1. Ca2Pt4ZnSn3 [P-4m2]: ML-DFT-r2SCAN Q_LSP (−ε′/ε″) at 633 nm 0.76
2. Ca2Co5B4 [Fmmm]: ML-DFT-r2SCAN stiffness coefficient c13 88 GPa
3. K2Ba2AcScP2S11 [Pnma]: ML-r2SCAN+rVV10 hole effective mass along c 5.7 m₀
4. HBrO3 [P212121], (100) surface: ML-r2SCAN+rVV10 predicted E_g(surface) 4.22 eV